Surrogate-model predictions for materials that may not exist (not calculations).

amorphous Ti33Ge32Si19Co16 oxide was studied in ML-r2SCAN+rVV10 (remark: a learned potential made the glass), where its Young's modulus E equals 70 GPa.